Neural-network predictions for real and hypothetical materials.

We ran ML-r²SCAN+rVV10 on monoclinic Rb2CeCrSe4 (space group P2/m) and found that its effective mass of electrons is 2.29 mₑ.
We ran ML-r²SCAN+rVV10 on the PbO bilayer (remark: this method failed a lab check) and found that its ideal work of separation is 0.352 J/m^2.
We ran ML-r2SCAN on U2W3Si4 (space group P21/c) and found that its estimated energy band gap is 0.00 eV.
When the (010) surface of orthorhombic BaSrFe4O8 (space group Imm2) is calculated with ML-RPBE, the RPBE ΔE_ads(*H) is -0.89 eV.
When amorphous SiO2/HfO2 with a mixed-oxide dipole layer (50% Ag, 50% Ti) is calculated with ML-r2SCAN (remark: a learned potential made the glass; this method failed a lab check; the HfO2 is largely crystalline), the ΔVT is -0.639 V.
We ran ML-DD-r²SCANH with spin-orbit coupling on tetragonal K2CaMgF6 (space group P4/mbm) and found that its estimated energy band gap is 11.26 eV.
We ran an ML model of a dielectric-dependent hybrid + SOC on β-Al0.25In0.5Ga1.25O3/β-Al1.5Ga0.5O3 on β-In0.5Ga1.5O3(001) (remark: this method failed a lab check) and found that its CBO (β-Al1.5Ga0.5O3 − β-Al0.25In0.5Ga1.25O3) is 1.17 eV.
We ran ML-r²SCAN+rVV10 on amorphous (Ta2O5)0.53(Al2O3)0.209(TiO2)0.261 (remark: a learned potential made the glass) and found that its formation energy E_f is -3.10 eV per atom.
We ran ML-r2SCAN on orthorhombic Zr6Co3Ge6Pd (space group Pmm2) and found that its ωp is 1.90 eV.
We ran ML-r²SCAN+rVV10 on amorphous Ni73Al27 oxynitride with 62% N (remark: a learned potential made the glass) and found that its density is 4.95 g/cm^3.
When hexagonal Hf(0001)/cubic Ca3BiN(110) is calculated with ML-r²SCAN+rVV10 with HSE06 band edges (remark: this method failed a lab check), the electron barrier height is 0.52 eV.
We ran ML-r²SCAN+rVV10 on BiAuO3 (space group C2/c) and found that its formation energy is -0.75 eV per atom.